Estimates for ideal, clean interfaces

surrogate r2SCAN+rVV10 gives a tetragonal tungsten monoboride (112)/cubic ruthenium aluminide (110) stack a work of separation (WoS) of 4.89 J m-2.
surrogate r2SCAN+rVV10 predicts that a cubic TmAu(110)/orthorhombic lanthanum indate (100) stack (remark: this method failed a lab check: work of separation) has a work of separation (WoS) of 2.28 J m-2.